Surrogate-model predictions for real and hypothetical materials (not calculations).

Q: What does ML-HSE06 give for AcGd$_{2}$N$_{11}$Si$_{4}$Sn$_{2}$ [Pc]?
A: The estimated bandgap is 3.73 eV.

Task: estimate the ML-HSE06 result for Ba3Ge2As4 [C2/c].
Answer: estimated bandgap 1.12 eV

Q: What does ML-HSE06 give for Cu$_{3}$MgO$_{5}$Zn [P2]?
A: The estimated bandgap is 2.79 eV.

Task: estimate the ML-G0W0 with spin-orbit coupling result for Bi$_{2}$Cs$_{4}$La [R$\bar{3}$m].
Answer: estimated bandgap 0.65 eV

Q: What does ML-HSE06 give for BiO$_{3}$Sb [R3c]?
A: The estimated bandgap is 3.58 eV.

Q: What does ML-HSE06 give for Tl3CeSe3 [P21/m]?
A: The estimated bandgap is 1.71 eV.

Task: estimate the ML-HSE06 result for ordered Mg$_{0.5}$Zn$_{0.5}$Cu [P4/mmm].
Answer: estimated bandgap 0.00 eV

Q: What does an ML model of an optimally tuned hybrid with spin-orbit coupling give for TiHf2O6 [Cmm2]?
A: The estimated bandgap is 4.82 eV.

Q: What does ML-HSE06 give for Ca$_{2}$GaIn$_{2}$O$_{8}$Rh [Pmc2$_{1}$]?
A: The estimated bandgap is 2.87 eV.

Task: estimate the ML-HSE06+D3 result for Si5Sn3P5Ir2S5 [P1].
Answer: estimated bandgap 0.12 eV

Task: estimate the ML-HSE06 result for Ba6HfMg(BiO3)6 [R-3].
Answer: estimated bandgap 3.61 eV

Q: What does ML-HSE06 give for ordered Na$_{0.5}$Li$_{0.5}$Ti$_{2}$Se$_{3}$ [R3]?
A: The estimated bandgap is 0.85 eV.

Task: estimate the ML-HSE06 result for CdKTbTe$_{3}$ [Cmcm] (remark: 4f levels left out).
Answer: estimated bandgap 2.11 eV

Task: estimate the ML-GW (G₀W₀@r2SCAN) result for lanthanum monosilicate [C2/c].
Answer: estimated bandgap 7.07 eV

Q: What does ML-HSE06 give for Al$_{2}$SiTe [I$\bar{4}$2d]?
A: The estimated bandgap is 1.52 eV.

Q: What does ML-HSE06 give for F$_{6}$PbSn [Cmme]?
A: The estimated bandgap is 5.68 eV.

Q: What does ML-HSE06 give for BrSeY [P3m1]?
A: The estimated bandgap is 3.25 eV.

Task: estimate the ML-HSE06 result for AuGaTi [F$\bar{4}$3m].
Answer: estimated bandgap 1.02 eV

Task: estimate the ML-DD-r2SCANH with spin-orbit coupling result for As$_{16}$Ge$_{7}$LaMg$_{7}$ [Cm].
Answer: estimated bandgap 0.72 eV

Q: What does ML-HSE06 give for BaMoS$_{4}$ [Pnma]?
A: The estimated bandgap is 2.05 eV.

Q: What does ML-GW (G₀W₀@r2SCAN) give for CaO$_{16}$Ta$_{6}$ [Amm2]?
A: The estimated bandgap is 4.17 eV.

Q: What does ML-HSE06 give for triclinic C13H9V2O3ReS [P-1, triclinic]?
A: The estimated bandgap is 2.71 eV.

Q: What does ML-HSE06 give for actinium trifluoride [P6$_{3}$/mmc]?
A: The estimated bandgap is 9.26 eV.

Q: What does ML-G0W0 with spin-orbit coupling give for AgAuSe [Pnma]?
A: The estimated bandgap is 0.98 eV.